an ML model of a dielectric-dependent hybrid + SOC predicts that β-Al$_{1.5}$In$_{0.25}$Ga$_{0.25}$O$_{3}$/β-Al$_{1.25}$In$_{0.25}$Ga$_{0.5}$O$_{3}$, strained to β-AlGaO$_{3}$ (010) (remark: this method failed a lab check) has a valence band offset ΔE$_{v}$ (positive if lower in β-Al$_{1.25}$In$_{0.25}$Ga$_{0.5}$O$_{3}$) of -0.1 eV. an ML model of a dielectric-dependent hybrid + SOC gives β-Al0.5In0.25Ga1.25O3/β-AlGaO3 on β-Al0.75Ga1.25O3(010) (remark: this method failed a lab check) a valence band offset ΔE$_{v}$ (positive if lower in β-AlGaO$_{3}$) of 0.1 eV. an ML model of a dielectric-dependent hybrid + SOC gives β-AlGaO$_{3}$/β-In$_{0.5}$Al$_{1.5}$O$_{3}$, strained to β-Ga$_{2}$O$_{3}$ (010) (remark: this method failed a lab check) a valence band offset ΔE$_{v}$ (positive if lower in β-Al$_{1.5}$In$_{0.5}$O$_{3}$) of 0.2 eV. an ML model of a dielectric-dependent hybrid + SOC predicts that PbHfO$_{3}$/KTaO$_{3}$, strained to Sr$_{0.5}$Pb$_{0.5}$SnO$_{3}$ (001) (remark: this method failed a lab check) has a valence band offset ΔE$_{v}$ (positive if lower in KTaO$_{3}$) of 0.8 eV. an ML model of a dielectric-dependent hybrid + SOC predicts that PbSnO$_{3}$/PbTiO$_{3}$, strained to KTaO$_{3}$ (001) (remark: this method failed a lab check) has a valence band offset ΔE$_{v}$ (positive if lower in PbTiO$_{3}$) of -0.6 eV. an ML model of a dielectric-dependent hybrid + SOC predicts that β-Al1.5In0.25Ga0.25O3/β-In2O3 on β-Al0.75In0.25GaO3(001) (remark: this method failed a lab check) has a valence band offset ΔE$_{v}$ (positive if lower in β-In$_{2}$O$_{3}$) of -0.7 eV. an ML model of a dielectric-dependent hybrid + SOC gives β-Al1.25Ga0.75O3/β-Al0.25In0.5Ga1.25O3 on β-Ga2O3(001) (remark: this method failed a lab check) a valence band offset ΔE$_{v}$ (positive if lower in β-Al$_{0.25}$In$_{0.5}$Ga$_{1.25}$O$_{3}$) of -0.4 eV. an ML model of a dielectric-dependent hybrid + SOC predicts that AgNbO3/BaTi0.25Ge0.75O3 on KNbO3(001) (remark: this method failed a lab check) has a valence band offset ΔE$_{v}$ (positive if lower in BaTi$_{0.25}$Ge$_{0.75}$O$_{3}$) of 0.6 eV. an ML model of a dielectric-dependent hybrid + SOC gives β-Al0.25In0.25Ga1.5O3/β-In0.25Ga1.75O3 on β-AlGaO3(001) (remark: this method failed a lab check) a valence band offset ΔE$_{v}$ (positive if lower in β-In$_{0.25}$Ga$_{1.75}$O$_{3}$) of 0.0 eV. an ML model of a dielectric-dependent hybrid + SOC predicts that Ca$_{0.5}$Sr$_{0.5}$SnO$_{3}$/Ba$_{0.5}$Pb$_{0.5}$Hf$_{0.5}$Ti$_{0.5}$O$_{3}$, strained to BaSnO$_{3}$ (001) (remark: this method failed a lab check) has a valence band offset ΔE$_{v}$ (positive if lower in Ba$_{0.5}$Pb$_{0.5}$Hf$_{0.5}$Ti$_{0.5}$O$_{3}$) of -1.1 eV. an ML model of a dielectric-dependent hybrid + SOC predicts that β-Ga$_{2}$O$_{3}$/β-Ga$_{1.75}$Al$_{0.25}$O$_{3}$, strained to β-Al$_{0.25}$In$_{0.25}$Ga$_{1.5}$O$_{3}$ (010) (remark: this method failed a lab check) has a valence band offset ΔE$_{v}$ (positive if lower in β-Al$_{0.25}$Ga$_{1.75}$O$_{3}$) of 0.0 eV. an ML model of a dielectric-dependent hybrid + SOC gives β-In$_{0.5}$Al$_{0.5}$GaO$_{3}$/β-AlGaO$_{3}$, strained to β-In$_{0.5}$Ga$_{1.5}$O$_{3}$ (001) (remark: this method failed a lab check) a valence band offset ΔE$_{v}$ (positive if lower in β-AlGaO$_{3}$) of 0.2 eV. an ML model of a dielectric-dependent hybrid + SOC gives β-AlIn0.25Ga0.75O3/β-AlGaO3 on β-Ga2O3(001) (remark: this method failed a lab check) a valence band offset ΔE$_{v}$ (positive if lower in β-AlGaO$_{3}$) of 0.0 eV. an ML model of a dielectric-dependent hybrid + SOC gives LaLu$_{0.5}$Sc$_{0.5}$O$_{3}$/Sr$_{0.5}$Ba$_{0.5}$ZrO$_{3}$, strained to PbSnO$_{3}$ (001) (remark: this method failed a lab check) a valence band offset ΔE$_{v}$ (positive if lower in Ba$_{0.5}$Sr$_{0.5}$ZrO$_{3}$) of 0.7 eV. an ML model of a dielectric-dependent hybrid + SOC predicts that BaTiO$_{3}$/LaScO$_{3}$, strained to CaZrO$_{3}$ (001) (remark: this method failed a lab check) has a valence band offset ΔE$_{v}$ (positive if lower in LaScO$_{3}$) of 0.3 eV. an ML model of a dielectric-dependent hybrid + SOC predicts that AgTaO3/Ba0.5Sr0.5HfO3 on LSAT(001) (remark: this method failed a lab check) has a valence band offset ΔE$_{v}$ (positive if lower in Ba$_{0.5}$Sr$_{0.5}$HfO$_{3}$) of 1.0 eV. an ML model of a dielectric-dependent hybrid + SOC predicts that PbTiO$_{3}$/Pb$_{0.5}$Ba$_{0.5}$SnO$_{3}$, strained to SrTiO$_{3}$ (001) (remark: this method failed a lab check) has a valence band offset ΔE$_{v}$ (positive if lower in Ba$_{0.5}$Pb$_{0.5}$SnO$_{3}$) of 1.0 eV. an ML model of a dielectric-dependent hybrid + SOC gives β-Al$_{0.25}$In$_{0.5}$Ga$_{1.25}$O$_{3}$/β-Ga$_{1.25}$Al$_{0.75}$O$_{3}$, strained to β-Al$_{0.5}$Ga$_{1.5}$O$_{3}$ (001) (remark: this method failed a lab check) a valence band offset ΔE$_{v}$ (positive if lower in β-Al$_{0.75}$Ga$_{1.25}$O$_{3}$) of 0.3 eV. an ML model of a dielectric-dependent hybrid + SOC predicts that Sr$_{0.5}$Ba$_{0.5}$ZrO$_{3}$/Sr$_{0.5}$Ba$_{0.5}$HfO$_{3}$, strained to Ba$_{0.5}$Pb$_{0.5}$Hf$_{0.25}$Sn$_{0.75}$O$_{3}$ (001) (remark: this method failed a lab check) has a valence band offset ΔE$_{v}$ (positive if lower in Ba$_{0.5}$Sr$_{0.5}$HfO$_{3}$) of 0.0 eV. an ML model of a dielectric-dependent hybrid + SOC gives β-Al$_{0.75}$In$_{0.5}$Ga$_{0.75}$O$_{3}$/β-Ga$_{2}$O$_{3}$, strained to β-AlGaO$_{3}$ ($\bar{2}$01) (remark: this method failed a lab check) a valence band offset ΔE$_{v}$ (positive if lower in β-Ga$_{2}$O$_{3}$) of 0.4 eV. an ML model of a dielectric-dependent hybrid + SOC predicts that AgTaO$_{3}$/Na$_{0.5}$K$_{0.5}$SbO$_{3}$, strained to Sr$_{0.5}$Pb$_{0.5}$TiO$_{3}$ (001) (remark: this method failed a lab check) has a valence band offset ΔE$_{v}$ (positive if lower in K$_{0.5}$Na$_{0.5}$SbO$_{3}$) of 1.1 eV. an ML model of a dielectric-dependent hybrid + SOC predicts that Na$_{0.5}$K$_{0.5}$NbO$_{3}$/Ca$_{0.5}$Sr$_{0.5}$HfO$_{3}$, strained to KNbO$_{3}$ (001) (remark: this method failed a lab check) has a valence band offset ΔE$_{v}$ (positive if lower in Sr$_{0.5}$Ca$_{0.5}$HfO$_{3}$) of 0.5 eV. an ML model of a dielectric-dependent hybrid + SOC predicts that LaLu$_{0.25}$Sc$_{0.75}$O$_{3}$/La$_{0.5}$Bi$_{0.5}$Sc$_{0.5}$Lu$_{0.5}$O$_{3}$, strained to SrZrO$_{3}$ (001) (remark: this method failed a lab check) has a valence band offset ΔE$_{v}$ (positive if lower in La$_{0.5}$Bi$_{0.5}$Sc$_{0.5}$Lu$_{0.5}$O$_{3}$) of -0.5 eV. an ML model of a dielectric-dependent hybrid + SOC predicts that LaScO$_{3}$/Sr$_{0.5}$Ca$_{0.5}$Zr$_{0.75}$Ti$_{0.25}$O$_{3}$, strained to BiScO$_{3}$ (001) (remark: this method failed a lab check) has a valence band offset ΔE$_{v}$ (positive if lower in Sr$_{0.5}$Ca$_{0.5}$Zr$_{0.75}$Ti$_{0.25}$O$_{3}$) of 0.3 eV. an ML model of a dielectric-dependent hybrid + SOC gives Bi$_{0.5}$La$_{0.5}$YO$_{3}$/KNbO$_{3}$, strained to KTaO$_{3}$ (001) (remark: this method failed a lab check) a valence band offset ΔE$_{v}$ (positive if lower in KNbO$_{3}$) of 1.0 eV. an ML model of a dielectric-dependent hybrid + SOC gives NaNbO3/Ba0.5Pb0.5TiO3 on BiAl0.25Sc0.75O3(001) (remark: this method failed a lab check) a valence band offset ΔE$_{v}$ (positive if lower in Ba$_{0.5}$Pb$_{0.5}$TiO$_{3}$) of -0.9 eV. an ML model of a dielectric-dependent hybrid + SOC gives PbSnO$_{3}$/AgTaO$_{3}$, strained to SrTiO$_{3}$ (001) (remark: this method failed a lab check) a valence band offset ΔE$_{v}$ (positive if lower in AgTaO$_{3}$) of 0.0 eV. an ML model of a dielectric-dependent hybrid + SOC predicts that BaTi$_{0.25}$Hf$_{0.75}$O$_{3}$/LaSc$_{0.75}$Al$_{0.25}$O$_{3}$, strained to KTaO$_{3}$ (001) (remark: this method failed a lab check) has a valence band offset ΔE$_{v}$ (positive if lower in LaAl$_{0.25}$Sc$_{0.75}$O$_{3}$) of -0.2 eV. an ML model of a dielectric-dependent hybrid + SOC gives LaAlO$_{3}$/Ag$_{0.5}$Na$_{0.5}$TaO$_{3}$, strained to LaScO$_{3}$ (001) (remark: this method failed a lab check) a valence band offset ΔE$_{v}$ (positive if lower in Na$_{0.5}$Ag$_{0.5}$TaO$_{3}$) of -0.3 eV. an ML model of a dielectric-dependent hybrid + SOC gives Pb$_{0.5}$Sr$_{0.5}$HfO$_{3}$/BaGe$_{0.25}$Hf$_{0.75}$O$_{3}$, strained to LaScO$_{3}$ (001) (remark: this method failed a lab check) a valence band offset ΔE$_{v}$ (positive if lower in BaHf$_{0.75}$Ge$_{0.25}$O$_{3}$) of 1.2 eV. an ML model of a dielectric-dependent hybrid + SOC predicts that β-Al$_{0.5}$In$_{0.25}$Ga$_{1.25}$O$_{3}$/β-Al$_{1.25}$In$_{0.5}$Ga$_{0.25}$O$_{3}$, strained to β-AlGaO$_{3}$ ($\bar{2}$01) (remark: this method failed a lab check) has a valence band offset ΔE$_{v}$ (positive if lower in β-Al$_{1.25}$In$_{0.5}$Ga$_{0.25}$O$_{3}$) of 0.0 eV. an ML model of a dielectric-dependent hybrid + SOC predicts that NaSbO3/NaTa0.5Sb0.5O3 on AgTa0.25Sb0.75O3(001) (remark: this method failed a lab check) has a valence band offset ΔE$_{v}$ (positive if lower in NaTa$_{0.5}$Sb$_{0.5}$O$_{3}$) of -0.1 eV.